crystal  method  remark  work of separation [J m⁻²]
film of Ni (111) on LaGaO3 (120)  ML-r²SCAN+rVV10  this method failed a lab check  1.5
Ba(110) on AlF3(01−12) (rhombohedral trifluoride structure)  ML-r²SCAN+rVV10  this method failed a lab check  1.1
film of Co (0001) on Ti-ended TiB2 (0001)  ML-r²SCAN+rVV10  this method failed a lab check  5.2
film of Pb (001) on WO3 (001)  ML-r²SCAN+rVV10  this method failed a lab check  0.6
film of TiN (001) on BaO-ended BaZrO3 (001)  ML-r²SCAN+rVV10  this method failed a lab check  0.7
Ce(001) on MgTiO3(10−14) (ilmenite structure)  ML-r²SCAN+rVV10  this method failed a lab check  1.7
Cu(001) on Sc2O3(110) (bixbyite structure)  ML-r²SCAN+rVV10  this method failed a lab check  1.1
Nb(110) on LaInO3(100) (orthorhombic perovskite structure)  ML-r²SCAN+rVV10  this method failed a lab check  3.1
film of Ir (111) on Sn-ended Ti2SnC (0001)  ML-r²SCAN+rVV10  this method failed a lab check  3.4
film of Hf (0001) on PdCoO2 (01−12)  ML-r²SCAN+rVV10  this method failed a lab check  4.8
La(111) on Nb2O5(111) (B-type pentoxide structure)  ML-r²SCAN+rVV10  this method failed a lab check  2.7
film of Ce (001) on TiAl-ended Ti3AlC (111)  ML-r²SCAN+rVV10  this method failed a lab check  3.1
film of Fe (110) on YB6 (111)  ML-r²SCAN+rVV10  this method failed a lab check  3.1
film of Rh (001) on K-ended KMgF3 (001)  ML-r²SCAN+rVV10  this method failed a lab check  0.4
film of Rh (001) on MoSi2 (101)  ML-r²SCAN+rVV10  this method failed a lab check  5.1
film of Bi (0001) on ZnGa2O4 (001)  ML-r²SCAN+rVV10  this method failed a lab check  0.5